Approximate values: calculated results with some random noise added.

According to approximate r²SCAN, the segregation energy relative to bulk germanium for Bi in place of Ge or Si at the interface of Ge on Si(001) (0.84×10¹⁴ per cm²) equals -0.09 eV.
Checked the approximate PBE0 binding energy E_b for (Al_Zr–Ta_Zr) (q = -1) from Al_Zr (q = -1) + Ta_Zr (q = 0) (positive = bound) for the Al–Ta complex (Al_Zr–Ta_Zr) in m-zirconium oxide and got about 0.1 eV.
System: Cl on O's site next to Nb on Zr's site in monoclinic ZrO2 (P21/c); functional: approximate HSE06; binding energy E_b for neutral defects (positive = bound): 1.0 eV.
The approximate r²SCAN segregation energy relative to bulk silicon for N in place of Ge or Si at the interface of Si0.75Ge0.25 on Si(110) (1.19×10¹⁴ per cm²) (remark: another sort of site lies lower; the alloy is an ordered stand-in) is -0.2 eV.
The ΔE for solute transfer (bulk InP → bulk In0.5Al0.5As) that approximate r²SCAN assigns to N replacing As or P at the interface of In0.5Al0.5As grown on InP(001) (1.43×10¹⁴ per cm²) is -0.64 eV.
Approximate PBE0 puts the binding energy E_b for (Al_Sc–Mg_Sc) (q = +2) from Al_Sc (q = +1) + Mg_Sc (q = +1) (positive = bound) for the Al–Mg complex (Al_Sc–Mg_Sc) in cubic scandium(III) oxide (remark: the host may rearrange around Al_Sc–Mg_Sc(+2); the host may rearrange around Mg_Sc(+1)) at 0.06 eV.
For diffusion of Si-site B via Si vacancies in elemental silicon (1- charge state, unpaired electrons: 2), we find the approximate HSE06 energy at the top of the highest solute-atom jump to be about 2.18 eV.
In the case of In on Ga's site next to Mn on Ga's site in wurtzite GaN (P63mc), the binding energy E_b for neutral defects (positive = bound) from approximate HSE06 is about 0.15 eV.
Within approximate r²SCAN, the charge-state transition level (+2/+1) referenced to the VBM for O at the F position (O_F) in cubic calcium difluoride (Fm-3m) (remark: the host may rearrange around O_F(+2); the host may rearrange around O_F(+1)) comes to -0.17 eV.
Here the charge-state transition level (+1/0) referenced to the VBM for La at the Zr position (La_Zr) in monoclinic ordered Hf0.5Zr0.5O2 (Pc, an ordered alloy) (remark: the host may rearrange around La_Zr(+1)) is given by approximate r²SCAN as about 0.28 eV.
For the ΔE_m ([0 0 1] direction) of Co migration by the interstitial mechanism in TiO2 (P42/mnm, rutile, charge +3) (remark: 1 of the search's elastic bands or relaxations gave no result, which could hide a lower path; The test that the top is a first-order saddle didn't settle; At the highest saddle the closed shell isn't the lowest electronic state; If the spin changes on the way, to 2 unpaired electrons, the barrier in r2SCAN could be as low as 1.09 eV; If the spin changes on the way, to 2 unpaired electrons, the barrier in HSE06 could be as low as 0.88 eV; If the spin changes on the way, to 4 unpaired electrons, the barrier in r2SCAN in the smaller cell could be as low as 1.37 eV), approximate HSE06 yields 1.61 eV.
If you need the binding energy E_b for (Mg_Ti–Mg_Ti) (q = 0) from Mg_Ti (q = 0) + Mg_Ti (q = 0) (positive = bound) for the Mg–Mg complex (Mg_Ti–Mg_Ti) in anatase titanium(IV) oxide (remark: the host may rearrange around Mg_Ti–Mg_Ti(0)), approximate HSE06 gives about 0.9 eV.
With the approximate r2SCAN+rVV10 with HSE06 band edges functional, the conduction-band edge of the top layer above that of the bottom layer for YOI on LaOBr works out to about 0.08 eV.
Result for As substituting for Si in atomic layer 2 of the interface between amorphous Ti0.50Si0.50 and Si (site 4, coordinated by 1 Ti and 4 Si, sample 15), approximate HSE06+SOC level, dopant segregation energy referenced to the bulk: -0.84 eV.
Using approximate r2SCAN+rVV10, we find that the rigid work of separation for single-layer MoS2 supported on Mo (100) (remark: the sheet didn't stay whole) is about 2.20 J/m^2.
The approximate r²SCAN functional places the interface segregation energy with respect to a bulk-like site in In0.5Al0.5As for Cd_Al, Cd_Ga or Cd_In at the In0.5Al0.5As/In0.5Ga0.5As(001) interface (0.72×10¹⁴ per cm²) at about -0.1 eV.
Within the approximate r²SCAN approximation, the ΔE_m ([1 -1 -1] direction) for interstitial S (S_i) diffusion in rhombohedral lithium metatantalate (R3c, 2- charge state) (remark: In r2SCAN a form with the displaced host atom further from the guest, or the host further rearranged, lies up to 0.3 eV below the lowest compact form; The lowest form's or the saddle's largest moves, in the smaller cell and then in HSE06, add up to over 0.8 Å, so HSE06's value is less sure) takes the value about 0.72 eV.
